Machine-learning estimates, not calculations

zinc-blende CSi, Cl(i)-C(Si) | surrogate HSE06 | binding energy (positive if they attract) (between neutral defects): 1.67 eV